Calculated results with some random noise added

[approximate HSE06] silicon, Au on Si's site next to B on Si's site: transition level above valence band (-1/-2) = 0.69 eV
[approximate HSE06] α-GaN, Fe occupying one Ga site next to Li on the Ga sublattice: ε(-1/-2) above the valence band maximum = 1.4 eV
[approximate HSE06] 4H-SiC (P63mc), nearest-neighbour configuration of B on the C sublattice and Ga at a site normally held by Si: binding energy (positive if they attract) (B_C(-1) + Ga_Si(-1) → B_C–Ga_Si(-2)) = -1.02 eV
[approximate HSE06] alpha-quartz SiO2, Ge_Si substitutional defect adjacent to Cu at an interstitial site (remark: the host may rearrange around Ge_Si–Cu_i(-1)): energy of the +1/-1 transition above the valence band top = 4.61 eV
[approximate HSE06] monoclinic ZrO2 (P21/c), nearest-neighbour pair of the Al-on-Zr substitution and Ga substituting for Zr (remark: the host may rearrange around Al_Zr–Ga_Zr(+2); the host may rearrange around Al_Zr–Ga_Zr(+1)): +2/+1 charge-state transition energy above the VBM = 0.64 eV
[approximate HSE06] baddeleyite-type HfO2, V_O vacancy beside La in place of one Hf atom (remark: at or just beyond a band edge in HSE06): energy of the -2/-3 transition above the valence band top = 5.67 eV
[approximate HSE06] hafnon, HfSiO4, B at a site normally held by Si in the first coordination shell of the V_O defect: energy gain upon B_Si(-1) + v_O(+2) → B_Si–v_O(+1) = 2.82 eV
[approximate r2SCAN] GeO2, interstitial Ga in the +1 charge state, α-quartz (remark: The lowest form's or the saddle's largest moves, in the smaller cell and then in HSE06, add up to over 0.8 Å, so HSE06's value is less sure): migration barrier (along [0 0 1]) = 1.11 eV